These calculated values have been blurred a little, so none is exact

[approximate HSE06] β-Ga2O3 [C2/m], Hf on Ga's site next to a vacancy of O (remark: at or just beyond a band edge in HSE06): transition level above valence band (+1/0) = 3.75 eV
[approximate HSE06] antiferrodistortive strontium titanium oxide, Sc–Na complex (Sc_Ti–Na_Sr) (remark: sensitive to the host's soft mode; the perfect host can distort, which the reference lacks): binding energy (positive if they attract) (Na_Sr(-1) + Sc_Ti(-1) → Na_Sr–Sc_Ti(-2)) = 0.37 eV
[approximate HSE06] diamond cubic silicon [Fd-3m], N–Ge complex (N_Si–Ge_Si): transition level above valence band (+1/0) = 0.35 eV
[approximate r2SCAN] zircon-type hafnium orthosilicate, interstitial B diffusion, 1- charge state: migration barrier (along [0 1 0]) = 1.33 eV
[approximate HSE06] BN [F-43m], C on B's site next to Si on B's site: binding energy (positive if they attract) (Fermi level at mid-gap) = -0.87 eV
[approximate HSE06] zinc-blende GaAs [F-43m], B on Ga's site next to C on As's site: binding energy (positive if they attract) (between neutral defects) = -0.47 eV
[approximate HSE06] tungstenite (tungsten disulphide) [P6_3/mmc], vacancy–vacancy complex (Vac_S–Vac_S) (remark: v_S–v_S(-2) has its parts in two layers): binding energy (positive if they attract) (v_S(-1) + v_S(-1) → v_S–v_S(-2)) = 0.38 eV
[approximate HSE06] monoclinic ZrO2 [P21/c], Ge on Zr's site next to Nb on Zr's site: binding energy (positive if they attract) (between neutral defects) = -0.52 eV